Values estimated by a neural network (not calculations):

ML-DFT (PBEsol) gives Hf2SiN4 in Fd-3m a compression modulus of 245 GPa.